Learned estimates of DFT results for known or invented materials

formula & space group & case & theory & remark & result \\
\hline
YNb8Tl4C7 & P-3m1 & - & ML-r2SCAN+rVV10 & - & bulk modulus 155 GPa \\
SrZnO$_2$(101) grown on BeSe(110) & - & - & ML-r2SCAN+rVV10 & this method failed a lab check & work of separation 0.71 J/m² \\
LiZnInS$_3$ & R3m, #160 & (01$\bar{1}$5)-oriented surface, from the bulk band edges & ML-r2SCAN+rVV10 & - & ionization energy 6.36 eV \\
NiAl(110) grown on Lu$_2$O$_3$(100) & - & - & ML-r2SCAN+rVV10 & this method failed a lab check & work of separation 1.42 J/m² \\
Sr$_5$Ga$_6$O$_{14}$ & P2$_1$/c, #14 & Ca-on-Ga substitution & ML-r2SCAN with HSE06 band edges & further charges may be stable & transition level above valence band (0/-1) 1.45 eV \\
YIr$_2$Al$_3$ & P6/mmm, #191 & - & ML-r2SCAN & - & energy of formation -0.94 eV/atom \\
GdGaO$_4$ & C2/c, #15 & Cr-on-Ga substitution & ML-r2SCAN with HSE06 band edges & further charges may be stable & transition level above valence band (0/-1) 4.04 eV \\
In0.1875Ga0.8125As0.6875Sb0.3125/ZnSe on GaSb(001) & - & - & ML-HSE06 with spin–orbit coupling & this method failed a lab check & hole barrier from the first layer into the second 0.94 eV \\
Sr(SCN)$_2$ & C2/c, #15 & Li interstitial & ML-HSE06 & further charges may be stable & transition level above valence band (+1/0) 3.72 eV \\
NbC2Ge & Fm-3m & (110) surface & ML-r2SCAN+rVV10 & - & surface energy 0.74 J/m2 \\
P63cm GdInO3(11-20) on I-42d CdSnP2(110), fit 3 & - & - & ML-r2SCAN+rVV10 with HSE06 band edges & 4f levels left out & valence offset (film less substrate) -2.02 eV \\
Sr$_3$PbF$_8$ & I4/mmm, #139 & (114)-oriented surface, from the bulk band edges & ML-r2SCAN & - & ionization energy 7.10 eV \\
Li$_7$NbO$_6$ & R3, #146 & H interstitial, in the growth that favours it most & ML-r2SCAN with HSE06 band edges & further charges may be stable & formation energy with Fermi level in mid gap 0.82 eV \\
amorphous N57P43 oxynitride with 52% N & - & - & ML-r2SCAN & a learned potential made the glass & static dielectric constant 7.7 \\
SrNiF4 & I41/a & Sr vacancy & ML-r2SCAN with HSE06 band edges & further charges may be stable & transition level above valence band (0/-1) 1.60 eV \\
1L-TiS$_3$/TiN(100) interface & - & - & ML-r2SCAN+rVV10 & - & unrelaxed work of separation 1.15 J/m² \\
In0.75Al0.25As/In0.6875Al0.3125As0.5P0.5 on AlAs0.25Sb0.75(110) & - & - & ML-HSE06 with spin–orbit coupling & this method failed a lab check & hole barrier from the first layer into the second 0.13 eV \\
Cu & P6$_3$/mmc, #194 & isolated Ag solute atom & ML-r2SCAN & - & heat of solution from its element 0.55 eV \\
LaScO$_3$ & Ibca, #73 & neutral O vacancy, O-rich & ML-r2SCAN & - & defect formation energy 6.59 eV \\
Sr$_2$GeO$_4$ & Fddd, #70 & N-on-O substitution & ML-HSE06 & further charges may be stable & transition level above valence band (0/-1) 2.89 eV \\
C$_{20}$H$_{11}$N$_3$ & P$\bar{1}$, #2 & native H interstitial & ML-DD-RSH-CAM & further charges may be stable & transition level above valence band (+1/0) 1.40 eV \\
BaZnAsF & P4/nmm, #129 & Al-on-Zn substitution, in the growth that favours it most & ML-r2SCAN with HSE06 band edges & further charges may be stable & formation energy with Fermi level in mid gap -0.10 eV \\
Cs16Hg8I7Br24Cl & Cm & - & ML-HSEsol & - & energy of formation -1.33 eV/atom \\
Sb$_4$O$_5$S & R3m, #160 & - & ML-r2SCAN+rVV10 & - & bulk modulus 27.3 GPa \\